Crystal	Functional	Remark	Result
In₀.₁₈₇₅Al₀.₁₈₇₅Ga₀.₆₂₅As/In₀.₂₅Al₀.₇₅As heterostructure on In₀.₂₅Al₀.₇₅As(001)	ML-HSE06 + spin-orbit coupling	this method failed a lab check	ΔE_v (In₀.₁₈₇₅Al₀.₁₈₇₅Ga₀.₆₂₅As relative to In₀.₂₅Al₀.₇₅As) 0.32 eV
film of cuprite Cu₂O (110) on tetragonal LaOF (100)	ML-r2SCAN+rVV10 with HSE06 band edges	-	ΔE_v (Cu₂O relative to LaOF) 2.43 eV
monoclinic CuAl (001)/orthorhombic Sr₃GeO (010) interface	ML-r2SCAN+rVV10	this method failed a lab check	work of separation (WoS) 1.62 J/m²
a-MgHfTiOx (Mg:Hf:Ti = 47:35:18)	ML-r2SCAN with HSE06's shift	a learned potential made the glass; this method failed a lab check	estimated E_g (Tauc) 4.48 eV